In place of calculations or measurements, all entries below give a machine-learned model's estimate of what the named method would yield. Some random noise has been added.

At the ML-estimated r2SCAN+rVV10 level, the work of adhesion (energy per area to part the interface into relaxed surfaces, leaving the impurity where the energy is lower) for the interface between Cu(111) and CaO(001) (rock salt type) containing B at an areal density of 10.0 nm^-2 (remark: this method failed a lab check: a work of adhesion's change between two substrates) is 1.82 J/m2.
Evaluating the work of adhesion (energy per area to part the interface into relaxed surfaces, leaving the impurity where the energy is lower) for the Pd(111)/WO₃(010) (monoclinic tungsten trioxide type) interface with 0.59 ML of Cl (remark: this method failed a lab check: a work of adhesion's change between two substrates) with ML-estimated r2SCAN+rVV10 gives 0.6 J/m2.
Estimated work of separation (relaxed, with the impurity staying on whichever surface gives the lower energy) for Hf-terminated SrHfO₃(101) (orthorhombic perovskite type) coated with TiN(001), with P at 9.0 atoms per nm² at the boundary (remark: not checked against measurements) (ML-estimated DFT (r2SCAN)): 0.6 J/m2.
The entry for the interface between Re(0001) and YVO₄(100) (zircon type) containing 5.6 C atoms per square nanometre (remark: this method failed a lab check: a work of adhesion's change between two substrates) records the ML-estimated r2SCAN+rVV10 work of adhesion (energy per area to part the interface into relaxed surfaces, leaving the impurity where the energy is lower) as 1.0 J/m2.
As for a film of Au(111) on Mo-terminated Mo₃Si(001) (A15 type) with Cl at an areal density of 7.0 nm^-2 at the interface (remark: not checked against measurements), the relaxed work of separation (impurity left on the energetically preferred surface) with ML-estimated DFT (r2SCAN) comes out at about 0.02 J/m2.
Entry for NiAl(110) bonded to Si-terminated Ti₃SiC₂(0001) (312 MAX type) with an amount of O equivalent to 3/4 ML in between (remark: this method has passed no lab check, and failed one on pairs that react): ML-estimated r2SCAN+rVV10 relaxed separation work (lower of the values for leaving the impurity on the film or on the substrate) = about 1.3 J/m2.
What does ML-estimated DFT (r2SCAN) give for the relaxed work of separation (cost per unit area of detaching the film, with the impurity on the more favourable face) of Sn(100) on MoB₂(101̄4) (rhombohedral MoB₂ type) with 13.9 atoms/nm² of Ti trapped beneath the film (remark: not checked against measurements)? about 2.9 J/m2.
The ML-estimated r2SCAN+rVV10 prediction for the interfacial work of separation of an overlayer of Au(111) on B-terminated TiB₂(0001) (aluminium diboride type) with B at a dose of 1.8e14 cm^-2 at the buried interface (remark: this method has passed no lab check, and failed one on pairs that react) is 2.6 J/m2.
For AgMg(110) on ZrO₂(111) (baddeleyite structure) with F at a coverage of 0.90 ML where the two meet (remark: not checked against measurements), the film-substrate work of separation (including relaxation, with the impurity remaining on the surface where it is more stable) at the ML-estimated DFT (r2SCAN) level of theory is 1.0 J/m2.
The value we adopt for the ML-estimated r2SCAN+rVV10 separation energy per unit area (after relaxation, impurity kept on the side that minimizes the energy) of RuSi(110) (caesium chloride type) covered first with 0.27 ML of N and then with In(101) (remark: this method has passed no lab check, and failed one on pairs that react) is about 1.5 J/m2.
If ML-estimated r2SCAN+rVV10 is used for HfO₂(101) (tetragonal zirconia structure) coated with Pt(001), with B impurities at 3.3e14 cm⁻² at the boundary (remark: this method failed a lab check: a work of adhesion's change between two substrates), the resulting relaxed interfacial work of separation is 1.87 J/m2.
Density functional theory with ML-estimated r2SCAN+rVV10 puts the work of separation for CoAl(110) on ZrSi(111) (FeB type) with B at a dose of 9.0e14 cm^-2 where the two meet (remark: this method has passed no lab check, and failed one on pairs that react) at about 4.0 J/m2.
ML-estimated r2SCAN+rVV10 | CuAu(101) in contact with WO₂(100) (tugarinovite type) across an interface containing Zr at a coverage of 0.75 ML (remark: this method has passed no lab check, and failed one on pairs that react) | relaxed interfacial work of separation | about 3.12 J/m2
For a layer of Pt(111) on a substrate of AlF₃(011̄2) (rhombohedral trifluoride type) with 2.8 atoms of S per square nanometre sandwiched between them (remark: not checked against measurements), the relaxed work of separation at the ML-estimated DFT (r2SCAN) level of theory is 0.0 J/m2.
The work of separation that ML-estimated DFT (r2SCAN) assigns to the Cu(111)/MoO₃(100) (molybdite type) boundary decorated with 3.5 B atoms per square nanometre (remark: not checked against measurements) is 1.5 J/m2.
The separation energy per unit area (after relaxation, impurity kept on the side that minimizes the energy) that ML-estimated r2SCAN+rVV10 assigns to Mo(110) bonded to KCl(001) (rock salt type) with 1/3 ML of P in between (remark: this method failed a lab check: a work of adhesion's change between two substrates) is about 0.5 J/m2.
The ML-estimated r2SCAN+rVV10 prediction for the work of separation (relaxed, with the impurity staying on whichever surface gives the lower energy) of the interface between Ni(111) and Hf-terminated SrHfO₃(101) (orthorhombic perovskite type) containing 13.6 Cl atoms per square nanometre (remark: this method failed a lab check: a work of adhesion's change between two substrates) is 0.9 J/m2.
In the ML-estimated r2SCAN+rVV10 description of Ir(001) on Pd₂Si(101̄1) (Fe2P type) with O at an areal density of 11.7 nm^-2 trapped beneath the film (remark: this method has passed no lab check, and failed one on pairs that react), the relaxed work of adhesion is 1.9 J/m2.
